Compound & Space group & Theory & Electron-phonon resistivity at 300 K [micro-ohm cm] \\
\hline
Zr2GaSb & P21/m & ML-r2SCAN & 29.5 \\
Pd5Si2Al & #164 & ML-r2SCAN & 15.7 \\
FeSn2 & I4/mcm & ML-r2SCAN & 36.8 \\
Bi3GeSe2 & #71 & ML-r2SCAN & 44.2 \\
CaAl2 & #14 & ML-r2SCAN & 28.9 \\
Zr2ScTi5N6 & #63 & ML-r2SCAN & 44.7 \\
Ca3LaSiSnPt4 & #44 & ML-r2SCAN & 54 \\
Hf3Cu4Mg2 & #189 & ML-PBEsol with spin–orbit coupling & 58 \\